Q: What does ML-r²SCAN+rVV10, without spin-orbit coupling, over all directions give for Ba3La4Lu2Se4S8 in Pnma?
A: The electron effective mass is 0.7 m_e.

Task: estimate the ML-DFT (r2SCAN) result for the (0001) intermetallic Zr3NbIn2Au2 surface in P3m1.
Answer: adsorption energy of NH2 by r2SCAN -1.6 eV